Approximate values from a learned model for real and hypothetical materials (not calculations)

ML-DFT-PBEsol run on (01-12)-oriented MnTiSb2 surface [#164] finished: vacuum work function = 4.54 eV
ML-r2SCAN with HSE06 band edges run on GdSi on CdSe(10-10) (remark: this method failed a lab check; 4f levels left out) finished: electron barrier height = -0.31 eV
ML-DFT-r2SCAN run on (201)-oriented Rh2Ho3 surface [#127] finished: surface formation energy = 1.22 J m⁻²
ML-DFT-r2SCAN run on BaYZn3AlO7 [P63mc] finished: K_0 = 129 GPa
ML-DFT-r2SCAN run on glassy Zr55Y36Al9 (remark: a learned potential made the glass) finished: ΔE_f = 0.08 eV atom⁻¹
ML-r2SCAN+rVV10 with HSE06 band edges run on Ir(111) on LiTaO3(10−10) (lithium niobate structure) finished: electron barrier height = 1.98 eV
ML-r2SCAN+rVV10 with HSE06 band edges run on hexagonal InGaO3(10-12) covered by cubic CsBr(110), coincidence cell 3 finished: E_v(film) - E_v(substrate) = 0.99 eV
ML-DFT-r2SCAN run on Al18Cr2Ni3 [#227], Al and Ni on each other's sites, charge: 0 finished: defect formation energy E_form of a closely spaced antisite pair = 1.54 eV
ML-DFT-r2SCAN run on ordered Ca2Cd2AgAs0.75P2.25 [#74] finished: K_0 = 63 GPa
ML-DFT-r2SCAN run on (100)-oriented Ta3V5 surface [#140] finished: vacuum work function = 3.80 eV
ML-DFT-r2SCAN run on Hf2Pd9Al [P4/mmm], (113) surface finished: vacuum work function = 4.66 eV
ML-r2SCAN+rVV10 run on (11-20)-oriented Hf2AsTe2 surface [#166] finished: vacuum work function = 4.50 eV
ML-r2SCAN+U and HSE06 run on P2SiO4 [Pnma] finished: static relative permittivity = 4.65
ML-DFT-r2SCAN run on AlNaBaH6 [#160] finished: effective hole mass = 1.11 mₑ
ML-r2SCAN+rVV10 run on Si0.85Sc0.15O0.575N0.9 glass (remark: a learned potential made the glass) finished: modulus of elasticity = 172 GPa
ML-DFT-r2SCAN run on MoS2 [#194], N_S (remark: further charges may be stable) finished: (0/-) charge transition level above the VBM = 0.17 eV